Ga5Co2RuRh10 (Fm-3m)
functional: ML-DFT-r2SCAN
remark: probably metallic, and in good metals electrons carry most of the heat
minimal lattice thermal conductivity (k$_{min}$): 1.13 W/m-K